Surrogate-model predictions for possibly hypothetical materials (not first-principles results)

| crystal | symmetry | theory | remark | highest zone-center phonon [cm⁻¹] |
|---|---|---|---|---|
| LuHfFe6O12 | P1 | ML-r2SCAN | without LO-TO splitting | 680 |
| Lu2VO5 | Cmcm | ML-r2SCAN+U | without LO-TO splitting | 789 |